Approximate values from a learned model for known or invented materials.

With ML-r²SCAN, we obtain for Cs5InSn3Bi2 (#20) a hole effective mass mh* of 2.06 m₀.
With ML-r2SCAN+rVV10, we obtain for C4H4O3N2 (#2) a hole effective mass mh* of 6.3 m₀.
Calculations on K3SiPo3 (#15) with ML-r2SCAN+rVV10 yield a hole effective mass mh* of 1.29 m₀.
Calculations on C22H24N2O18 (P-1) with ML-r2SCAN+rVV10 yield a hole effective mass mh* of 11.1 m₀.
Calculations on Sm2Hf2O7 (P-1) with ML-r²SCAN yield a hole effective mass mh* of 5.7 m₀.
Calculations on CoFe3Cr2(VO4)6 (#146) with ML-r2SCAN+U yield a hole effective mass mh* of 15.6 m₀.
Calculations on C14H13N3O3S (P21) with ML-r2SCAN+rVV10 yield a hole effective mass mh* of 9.7 m₀.
With ML-r2SCAN+rVV10, we obtain for CaBi2ZrS6 (#43) a hole effective mass mh* of 0.81 m₀.
With ML-r2SCAN+U, we obtain for Ti2Fe2CoGeO10 (P21) a hole effective mass mh* of 10.7 m₀.
With ML-r2SCAN+rVV10, we obtain for C12H18N2P4 (#14) a hole effective mass mh* of 5.1 m₀.
With ML-r2SCAN+rVV10, we obtain for Cd3BeTe4 (#215) a hole effective mass mh* of 0.59 m₀.
Calculations on Sn(OH)Br (#55) with ML-r2SCAN+rVV10 yield a hole effective mass mh* of 1.09 m₀.